Estimated by a model fitted to DFT

ZB GaAs, Sc_Ga–Cu_i center by ML-estimated HSE06 hybrid DFT -> E_bind for neutral pair from neutral constituents (positive if bound) 0.19 eV
ZnGaInO4 (P2/m), Na_Ga–Y_Ga center, compositionally ordered alloy by ML-estimated HSE06 hybrid DFT -> E_bind for (Na_Ga-Y_Ga)^- from Na_Ga^- + Y_Ga^0 (positive if bound) 0.18 eV
beta-Ga2O3 (C2/m), Ti_Ga–Y_Ga center by surrogate HSE06 hybrid DFT -> E_bind for neutral pair from neutral constituents (positive if bound) 0.04 eV
alpha-Al2O3 (R-3c), Cu_i–Na_i center by ML-predicted HSE06 hybrid DFT -> E_bind for (Cu_i-Na_i)^2+ from Cu_i^+ + Na_i^+ (positive if bound) -0.14 eV
o-HfO2 (Pca21), Lu_Hf–Fe_i center by ML-estimated HSE06 hybrid DFT -> E_bind for (Lu_Hf-Fe_i)^3+ from Lu_Hf^- + Fe_i^4+ (positive if bound) 0.96 eV
4H-SiC, K_Si–P_Si center by ML-predicted HSE06 hybrid DFT -> E_bind for (K_Si-P_Si)^2- from K_Si^3- + P_Si^+ (positive if bound) 1.45 eV
low quartz (SiO2), v_Si–F_i center by surrogate HSE06 hybrid DFT -> E_bind for Fermi energy at the valence band edge (positive if bound) 2.89 eV
monoclinic ZrO2, Ba_Zr–La_Zr center by ML-predicted HSE06 hybrid DFT -> E_bind for (Ba_Zr-La_Zr)^- from Ba_Zr^0 + La_Zr^- (positive if bound) 0.48 eV
diamond cubic Si (Fd-3m), Li_i–Si_i center by ML-predicted HSE06 hybrid DFT -> E_bind for (Li_i-Si_i)^3+ from Li_i^+ + Si_i^2+ (positive if bound) -0.4 eV
zircon-type HfSiO4, Be_Si–C_Hf center by estimated HSE06 hybrid DFT -> E_bind for (Be_Si-C_Hf)^2+ from Be_Si^+ + C_Hf^+ (positive if bound) 1.55 eV